Neural-network predictions (not first-principles results):

Q: What does ML-r²SCAN+D3 give for glassy AsSbSeS (atomic ratio As:Sb:Se:S = 12:24:45:19) (remark: a learned potential made the glass)?
A: The predicted gap without tail states is 1.42 eV.

Task: estimate the ML-HSE06 + SOC result for the Ge/CdMgSe (43.75% Cd) interface, coherently strained to (110)-oriented GaAs (remark: this method failed a lab check).
Answer: conduction band lineup (Cd$_{0.4375}$Mg$_{0.5625}$Se measured from Ge) -0.03 eV

Q: What does ML-r2SCAN meta-GGA give for CaY2SnO6 (C222)?
A: The shear modulus G is 60 GPa.

Q: What does ML-r2SCAN meta-GGA give for Al$_2$O$_3$ with a Nb$_3$Pb overlayer, interfacial oxygen 2 nm⁻² (remark: a learned potential made the glass; this method failed a lab check)?
A: The effective work function (EWF) is 4.26 eV.

Q: What does ML-r2SCAN meta-GGA give for a dilute As solute in Sn (I4$_1$/amd)?
A: The solution energy relative to the elemental solute is 0.23 eV.

Q: What does ML-r²SCAN with HSE06 band edges give for Gd vacancy in MgGd2O4 (Fd-3m) (remark: further charges may be stable)?
A: The trap level E$_t$ − E$_v$ (+1/0) is 0.98 eV.

Task: estimate the ML-r²SCAN with HSE06 band edges result for the point defect Vac$_{\mathrm{Ag}}$ in AgZn$_2$GaTe$_4$ (I$\bar{4}$2m) (remark: further charges may be stable).
Answer: trap level E$_t$ − E$_v$ (0/-1) 0.03 eV

Q: What does ML-r2SCAN meta-GGA give for Cs$_3$YF$_7$ (Cm) (T/K = 300)?
A: The lattice thermal conductivity κ$_{pure}$ of isotopically pure material is 0.78 W m-1 K-1.

Task: estimate the ML-r²SCAN+rVV10 with HSE06 band edges result for VS$_2$/single-layer Bi$_2$Se$_3$ (remark: this method failed a lab check).
Answer: Schottky barrier height for electrons 0.09 eV

Task: estimate the ML-r2SCAN meta-GGA result for KLiZn$_3$O$_4$ (P$\bar{1}$).
Answer: CBM effective mass 0.34 mₑ

Task: estimate the ML-r²SCAN+rVV10 result for BiGaS3 (Ama2).
Answer: effective mass (holes) 1.24 mₑ

Task: estimate the ML-r²SCAN+rVV10 result for amorphous Si73H13O6N8 at 2.371 g/cm³ (remark: a learned potential made the glass).
Answer: formation energy relative to the pure elements -0.17 eV atom⁻¹

Q: What does ML-r2SCAN meta-GGA give for the (201) surface plane of Nb$_{35}$MoSb$_{18}$ (Cm)?
A: The surface formation energy is 1.70 J m-2.

Q: What does ML-r²SCAN+U give for Cd2CoTaO6 (C2/m)?
A: The CBM effective mass is 1.24 mₑ.

Task: estimate the ML-r2SCAN meta-GGA result for FeSbSe (P21/c) (remark: without LO-TO splitting).
Answer: top zone-centre optical mode 314 cm⁻¹

Task: estimate the ML-r2SCAN meta-GGA result for CaTi2Te5 (Cmcm).
Answer: plasma frequency ω$_p$ 1.30 eV

Q: What does ML-r²SCAN with HSE06's shift give for amorphous Hf67Nb16Fe12La5 oxide (remark: a learned potential made the glass; this method failed a lab check)?
A: The predicted optical band gap E$_g$ from the Tauc plot is 4.30 eV.

Q: What does ML-r2SCAN meta-GGA give for Al$_2$O$_3$ with a Ta$_3$Nb overlayer (remark: a learned potential made the glass; this method failed a lab check)?
A: The effective work function (EWF) is 3.86 eV.

Task: estimate the ML-r²SCAN with HSE06 band edges result for Mg on Li's site in Li2S (Fm-3m) (in the growth that favours it most) (remark: further charges may be stable).
Answer: defect formation energy E^f for a mid-gap Fermi level -0.24 eV

Q: What does ML-r2SCAN meta-GGA give for the (21$\bar{3}$4) surface plane of Cu$_6$IrPt$_6$Au$_6$ (R$\bar{3}$)?
A: The surface formation energy is 1.49 J m-2.

Q: What does ML-r2SCAN meta-GGA give for a-SiO$_2$/a-HfO$_2$ (oxide layer: 50% Nb + 50% Sn) (remark: a learned potential made the glass; this method failed a lab check; the HfO2 is largely crystalline)?
A: The change in threshold voltage is -0.159 V.

Q: What does ML-r²SCAN+rVV10 give for RbScSnTe$_3$ (P2$_1$/m)?
A: The effective mass (holes) is 0.72 mₑ.

Task: estimate the ML-r²SCAN+rVV10 result for TcC$_4$H$_6$S$_4$ (C2/m).
Answer: predicted electronic band gap 1.43 eV

Task: estimate the ML-r2SCAN meta-GGA result for YSn$_3$/Ga$_2$AsP (110).
Answer: interfacial energy σ 0.24 J m-2